Output of a DFT surrogate for real and hypothetical materials (not calculations):

| compound | symmetry | method | result |
|---|---|---|---|
| Ca₆In₅B | Cmmm | ML-r2SCAN | ε″ (interband, 2 eV) 10 |
| Zn₅Fe₅PdAu | Cmmm | ML-r2SCAN | ε″ (interband, 3 eV) 11 |